Predictions of a model fitted to DFT for known or invented materials (not first-principles results)

tin [No. 227], dilute solid solution of selenium by ML-DFT (r2SCAN) -> heat of solution from its element -0.1 eV
aluminum [No. 139], dilute solid solution of yttrium by ML-DFT (r2SCAN) -> heat of solution from its element -0.8 eV
ruthenium [No. 194], dilute solid solution of cobalt by ML-DFT (r2SCAN) -> heat of solution from its element 0.6 eV
iridium [No. 225], dilute solid solution of manganese by ML-DFT (r2SCAN) -> heat of solution from its element -0.9 eV